# A fitted model's guesses for known or invented materials (not simulated directly)

ML-HSE06 gives AgSSeAs [P4/nmm, #129] an electronic polarizability volume of 16.1 Å³ per formula unit.
ML-r2SCAN+U and HSE06 gives Li3ZnCo5O11 [P-1, #2] an electronic polarizability volume of 26.0 Å³ per formula unit.
ML-HSE06 gives BaYCuSeS2 [Cmcm, #63] an electronic polarizability volume of 21.4 Å³ per formula unit.
ML-HSE06 predicts that ZnGa3AsTe4 [P1, #1] has an electronic polarizability volume of 44.4 Å³ per formula unit.
ML-r2SCAN and r2SCAN+rVV10 predicts that SrSb2S4 [P42/mnm, #136] has an electronic polarizability volume of 31.1 Å³ per formula unit.
ML-r2SCAN gives Zn2TaN3 [P63mc, #186] an electronic polarizability volume of 11.9 Å³ per formula unit.
ML-HSE06 predicts that BaSbTaO6 [P312] has an electronic polarizability volume of 15.1 Å³ per formula unit.
ML-HSE06 predicts that Ca5Sm8Zn4O21 [I4/m, #87] has an electronic polarizability volume of 55.3 Å³ per formula unit.